Estimated by a model fitted to DFT

Luᵢ migration in alumina (space group C2/m) (θ-phase, q=+3) was studied in estimated HSE06 hybrid DFT, where its migration barrier equals 1.52 eV.
Bi migration by the interstitial mechanism in Ga2O3 (space group C2/m) (β-phase, charge +5) was studied in surrogate r2SCAN meta-GGA, where its migration barrier equals 1.8 eV.
Within ML-estimated HSE06 hybrid DFT, N on Te's site next to Zr on Zn's site in ZnTe (space group F-43m) is found to have an Eb (N_Te⁻¹ + Zr_Zn⁰ -> (N_Te–Zr_Zn)⁻¹, > 0 is attractive) of 0.56 eV.
Cuᵢ migration in silicon carbide (space group F-43m) (3C, q=0) was studied in ML-predicted HSE06 hybrid DFT, where its migration barrier equals 1.52 eV.
The Cu_Sn-Mg_Sn complex in rutile tin dioxide was studied in ML-HSE06 hybrid DFT, where its Eb (Cu_Sn⁰ + Mg_Sn⁰ -> (Cu_Sn–Mg_Sn)⁰, > 0 is attractive) equals 1.46 eV.
Within ML-estimated HSE06 hybrid DFT, B on C's site next to interstitial Cl in C (space group Fd-3m) is found to have an Eb (B_C⁻¹ + Clᵢ⁺¹ + h⁺ -> (B_C–Clᵢ)⁺¹, > 0 is attractive) of 2.04 eV.
A defect pair of iron at an interstitial site and vanadium at an interstitial site in diamond cubic silicon was studied in surrogate HSE06 hybrid DFT (remark: shallow levels aren't counted), where its (+1/+2) double donor level above the valence band equals 0.31 eV.
Within ML-predicted HSE06 hybrid DFT, C on O's site next to Ti on Mg's site in MgO (space group Fm-3m) is found to have an Eb (C_O⁺² + Ti_Mg⁺² -> (C_O–Ti_Mg)⁺⁴, > 0 is attractive) of -0.88 eV.
The Be_Ga-Naᵢ complex in CuAu-I ordered In₀.₅Ga₀.₅As (space group P-4m2) (an ordered alloy) was studied in surrogate HSE06 hybrid DFT, where its Eb (Be_Ga⁻¹ + Naᵢ⁺¹ -> (Be_Ga–Naᵢ)⁰, > 0 is attractive) equals 0.33 eV.
Al on Mo's site next to Si on Mo's site in 2H-MoS2 (space group P63/mmc) was studied in ML-HSE06 hybrid DFT, where its Eb (Al_Mo⁻¹ + Si_Mo⁻¹ -> (Al_Mo–Si_Mo)⁻², > 0 is attractive) equals 0.27 eV.
The Al_Ti-Mnᵢ complex in anatase (titanium dioxide) was studied in ML-predicted HSE06 hybrid DFT, where its Eb (Al_Ti⁻¹ + Mnᵢ⁺² -> (Al_Ti–Mnᵢ)⁺¹, > 0 is attractive) equals 0.61 eV.
The Fe_In-K_In complex in bixbyite indium oxide (space group Ia-3) was studied in ML-HSE06 hybrid DFT, where its Eb (Fe_In⁰ + K_In⁰ -> (Fe_In–K_In)⁰, > 0 is attractive) equals 0.76 eV.